Surrogate-model predictions

compound  theory  remark  W_sep [J/m^2]
cubic Ni₃Si(110) on an orthorhombic Cu₂GeTe₃(010) substrate  surrogate r2SCAN+rVV10  -  2.42
cubic PrN(100) on a cubic RbI(100) substrate  surrogate r2SCAN+rVV10  -  0.34
PtCoO₂(01−12) (delafossite type)–Ga(010) interface  surrogate r2SCAN+rVV10  this method has passed no lab check, and failed one on pairs that react  2.26
cubic PtAl(110) on a cubic HfRu(110) substrate  surrogate r2SCAN+rVV10  -  3.8
trigonal MgO₂H₂(0001) on an orthorhombic GeS(100) substrate  surrogate r2SCAN+rVV10  -  0.29
PbF₂(110) (fluorite type)–Re(0001) interface  surrogate r2SCAN+rVV10  this method failed a lab check: a work of adhesion's change between two substrates  0.92
hexagonal LiPd(10-10) on a trigonal SrZn₂P₂(0001) substrate  surrogate r2SCAN+rVV10  this method failed a lab check: work of separation  2.06
W(110) [Im-3m] on a hexagonal Pt₂Ge(10-11) substrate  surrogate r2SCAN+rVV10  -  4.46
cubic V(110) on a cubic VIr₃(110) substrate  surrogate r2SCAN+rVV10  -  6
I-42m Ag2BaGeS4(001) on I222 Ag2BaSnS4(001)  surrogate r2SCAN+rVV10  -  0.61
P-6m2 LiPd(10-10) on I-42d ZnGeAs2(101)  surrogate r2SCAN+rVV10  this method failed a lab check: work of separation  1.76
cubic Rb₂Te(110) on a cubic ScNiSb(110) substrate  surrogate r2SCAN+rVV10  -  0.81
Pm-3m SrTiO3(100) on I4/mmm Ba2PbO4(110)  surrogate r2SCAN+rVV10  -  1.42
trigonal TiTe₂(0001) on a tetragonal CaZnF₄(112) substrate  surrogate r2SCAN+rVV10  this method failed a lab check: work of separation  0.29
cubic NiAl(111) on a tetragonal CuInSe₂(110) substrate  surrogate r2SCAN+rVV10  this method failed a lab check: work of separation  1.67
cubic LiGa(110) on a cubic HoNiSb(110) substrate  surrogate r2SCAN+rVV10  this method failed a lab check: work of separation  1.95
C2/m TaTe2(20-1) on P-421c Pd4Se(001)  surrogate r2SCAN+rVV10  -  1.69
F-43m ZnSe(111)B on R-3m Ba2NF(01-12)  surrogate r2SCAN+rVV10  -  1.49
hexagonal Y₅Si₃(10-10) on a tetragonal Mo₂N(001) substrate  surrogate r2SCAN+rVV10  -  3.07
cubic Li₃Sb(100) on an orthorhombic BeAl₂O₄(010) substrate  surrogate r2SCAN+rVV10  -  1.67
cubic YNiSb(100) on a trigonal PtS₂(0001) substrate  surrogate r2SCAN+rVV10  -  1.27
hexagonal NiSb(0001) on a rhombohedral KErS₂(0001) substrate  surrogate r2SCAN+rVV10  this method failed a lab check: work of separation  0.49
Pm-3m NdCd(110) on R-3m Sr3V2O8(0001)  surrogate r2SCAN+rVV10  this method failed a lab check: work of separation  1.03
tetragonal TiAl(110) on a cubic Ni(110) substrate  surrogate r2SCAN+rVV10  -  4.41